Q: What does ML-HSE06 hybrid DFT give for a native K interstitial in K₂SrMo₂O₈ (R3̄m, #166) (remark: further charges may be stable)?
A: The (+/0) CTL above the VBM is 4.82 eV.

Task: estimate the ML-HSE06 hybrid DFT result for As replacing Si in SiSe₂ (P2₁/c, #14) (remark: further charges may be stable).
Answer: (+/0) CTL above the VBM 1.25 eV

Task: estimate the ML-r2SCAN with HSE06 band edges result for O vacancy in SrGeTeO6 (P312) (remark: further charges may be stable).
Answer: (+/0) CTL above the VBM 2.41 eV

Q: What does ML-r2SCAN+rVV10 with HSE06 band edges give for P replacing Si in Tl₂CdSiTe₂S₂ (Fmm2, #42) (remark: further charges may be stable)?
A: The (+/0) CTL above the VBM is 0.88 eV.